These calculated values have been blurred a little, so none is exact

Compound & Symmetry & Case & Theory & Remark & Result \\
\hline
monoclinic ZrO2 & P21/c & Ta on Zr's site next to a vacancy of Zr & approximate HSE06 & the host may rearrange around Ta_Zr–v_Zr(0); the host may rearrange around v_Zr(-1); v_Zr can rearrange into a lower defect & Eb for Ta_Zr^• + v_Zr′ ⇌ (Ta_Zr–v_Zr)^× (energy cost of separating the pair) 0.39 eV \\
zinc-blende SiGe & F-43m & P on Si's site next to P on Si's site, an ordered alloy & approximate HSE06 & P_Si–P_Si can rearrange into a lower defect; P_Si(+1) can rearrange into a lower defect & Eb for Fermi energy at the conduction band edge (energy cost of separating the pair) -0.38 eV \\
4H-SiC & P6_3mc & pair made of a N dopant on a C site and a Mg dopant on a Si site & approximate HSE06 & - & Eb for neutral pair from neutral constituents (energy cost of separating the pair) 3.69 eV \\
Si & - & pair made of a substitutional P dopant and a substitutional C dopant & approximate HSE06 & - & Eb for Fermi energy at the valence band edge (energy cost of separating the pair) -0.5 eV \\
C & Fd-3m & Sn on C's site next to interstitial C & approximate HSE06 & Sn_C–C_i(-1) may not be converged & Eb for Sn_C^× + C_i′ ⇌ (Sn_C–C_i)′ (energy cost of separating the pair) 3.25 eV \\
monoclinic HfO2 & - & pair made of interstitial N and interstitial N & approximate HSE06 & N_i can rearrange into a lower defect & Eb for neutral pair from neutral constituents (energy cost of separating the pair) 3.44 eV \\
rutile SnO2 & P4_2/mnm & pair made of a Ta dopant on a Sn site and a N dopant on an O site & approximate HSE06 & - & Eb for neutral pair from neutral constituents (energy cost of separating the pair) 0.66 eV \\
α-quartz SiO2 & - & pair made of interstitial F and a C dopant on a Si site & approximate HSE06 & C_Si–F_i can rearrange into a lower defect; F_i can rearrange into a lower defect & Eb for C_Si^× + F_i′ + e⁻ ⇌ (C_Si–F_i)′′ (energy cost of separating the pair) -0.47 eV \\
zinc-blende ZnS & F-43m & Ag on Zn's site next to Cl on S's site & approximate HSE06 & - & Eb for Ag_Zn^× + Cl_S^• ⇌ (Ag_Zn–Cl_S)^• (energy cost of separating the pair) 0.36 eV \\
hexagonal BN & - & pair made of a missing N atom and antisite B on the N sublattice & approximate HSE06 & - & Eb for neutral pair from neutral constituents (energy cost of separating the pair) 1.9 eV \\
GaP & - & pair made of a Zn dopant on a Ga site and a Cd dopant on a Ga site & approximate HSE06 & - & Eb for Cd_Ga′ + Zn_Ga′ + 2 h⁺ ⇌ (Cd_Ga–Zn_Ga)^× (energy cost of separating the pair) -0.02 eV \\
MgO & - & pair made of a Na dopant on a Mg site and a N dopant on an O site & approximate HSE06 & - & Eb for N_O^× + Na_Mg′ ⇌ (N_O–Na_Mg)′ (energy cost of separating the pair) 0.39 eV \\
monoclinic ordered Hf0.5Zr0.5O2 & Pc & pair made of a missing O atom and a C dopant on an O site, modeled as an ordered alloy & approximate HSE06 & - & Eb for Fermi energy at the conduction band edge (energy cost of separating the pair) 0.05 eV \\
sinoite (Si2N2O) & - & pair made of a missing O atom and a missing O atom & approximate HSE06 & - & Eb for Fermi energy at mid-gap (energy cost of separating the pair) 0.03 eV \\
wurtzite GaN & P63mc & Fe on Ga's site next to S on N's site & approximate HSE06 & - & Eb for Fermi energy at the conduction band edge (energy cost of separating the pair) 1 eV \\
GaAs & - & pair made of antisite Ga on the As sublattice and a Cu dopant on a Ga site & approximate HSE06 & Cu_Ga–Ga_As can rearrange into a lower defect & Eb for Cu_Ga′ + Ga_As′ ⇌ (Cu_Ga–Ga_As)′′ (energy cost of separating the pair) 1.4 eV \\
wurtzite AlN & P63mc & Sc on Al's site next to Ti on Al's site & approximate HSE06 & - & Eb for Fermi energy at the valence band edge (energy cost of separating the pair) -0.01 eV \\
wurtzite ZnO & P63mc & S on O's site next to S on O's site & approximate HSE06 & - & Eb for Fermi energy at the conduction band edge (energy cost of separating the pair) -0.49 eV \\
HfSiO4 & I41/amd & B on Si's site next to La on Hf's site & approximate HSE06 & - & Eb for Fermi energy at mid-gap (energy cost of separating the pair) -0.62 eV \\
α-quartz GeO2 & - & pair made of a missing O atom and a P dopant on a Ge site & approximate HSE06 & - & Eb for P_Ge^• + v_O^× ⇌ (P_Ge–v_O)^• (energy cost of separating the pair) -0.93 eV \\
monoclinic InGaZnO4 & P2/m & pair made of a missing O atom and a N dopant on an O site, modeled as an ordered alloy & approximate HSE06 & - & Eb for N_O′ + v_O^•• ⇌ (N_O–v_O)^• (energy cost of separating the pair) 1.14 eV \\
cubic Y2O3 & Ia-3 & pair made of a Si dopant on an Y site and a Ge dopant on an Y site & approximate HSE06 & - & Eb for Ge_Y^• + Si_Y^•• ⇌ (Ge_Y–Si_Y)^••• (energy cost of separating the pair) 0.71 eV \\
ZnSe & - & pair made of a N dopant on a Se site and an In dopant on a Zn site & approximate HSE06 & - & Eb for Fermi energy at mid-gap (energy cost of separating the pair) 0.62 eV \\
alpha-SnO & P4/nmm & interstitial H next to interstitial H & approximate HSE06 & - & Eb for H_i^• + H_i^• + 2 e⁻ ⇌ (H_i–H_i)^× (energy cost of separating the pair) 1.07 eV \\